compound & symmetry & system & method & remark & result \\
\hline
PbSr3O4 & Pm-3m & - & ML-r²SCAN & - & mean electron mass 0.3 electron masses \\
GeTe(110) (Fm$\bar{3}$m) with a KSmS$_{2}$(0001) (R$\bar{3}$m) overlayer & - & - & ML-r2SCAN+rVV10 & this method failed a lab check & work of separation 0.3 J/m² \\
TiO$_{2}$(100) (P4$_{2}$/mnm) with a ScSi(111) (Cmcm) overlayer & - & - & ML-r2SCAN+rVV10 & this method failed a lab check & work of separation 1.5 J/m² \\
hexagonal WCaN$_{2}$ & P6$_{3}$/mmc, #194 & - & ML-HSE & - & static permittivity 16 \\
SnGeS3 & P21/c & Al on Ge's site, in the growth that favours it most & ML-r2SCAN+rVV10 with HSE06 band edges & further charges may be stable & formation energy with Fermi level in mid gap -0.1 eV \\
monolayer PdS$_{2}$ contacted by Ag(111) & - & - & ML-r2SCAN+rVV10 with HSE06 band edges & this method failed a lab check & electron barrier 0.4 eV \\
O-terminated diamond(110) covered by Hf$_{2}$Ga & - & - & ML-r²SCAN & - & interface energy -4.5 J/m² \\
trigonal Mg$_{13}$BaS$_{14}$ & P3, #143 & - & ML-r2SCANh & - & energy of formation -1.7 eV per atom \\
orthorhombic Zn$_{5}$Ca$_{6}$Ge & Cmmm, #65 & - & ML-r²SCAN & - & estimated band gap 0.0 eV \\
monolayer SnSe$_{2}$ contacted by Sc(10$\bar{1}$0) & - & - & ML-r2SCAN+rVV10 with HSE06 band edges & this method failed a lab check & electron barrier 0.3 eV \\
wurtz-stannite CdAg$_{2}$GeS$_{4}$ & - & arsenic dopant on a germanium site (As$_{\mathrm{Ge}}$) & ML-r2SCAN with HSE06 band edges & further charges may be stable & transition level above valence band (+1/0) 1.2 eV \\
Al$_{2}$O$_{3}$ covered by Sr$_{3}$Cd, with 7 interfacial O atoms per nm² & - & - & ML-r²SCAN & a learned potential made the glass; this method failed a lab check & effective work function 3.3 eV \\